Estimated by a model fitted to DFT

wurtzite aluminium nitride, Na–Si defect pair (Na(Al)–Si(N)) | ML-estimated HSE06 | pairing energy for (Na(Al)-Si(N))⁺² formed from Na(Al)⁰ + Si(N)⁺² (> 0 is attractive) 5.02 eV
zinc-blende gallium(III) arsenide (space group F-43m, cubic), W–H defect pair (W(Ga)–H(i)) | estimated HSE06 | pairing energy for Fermi energy at mid-gap (> 0 is attractive) 0.78 eV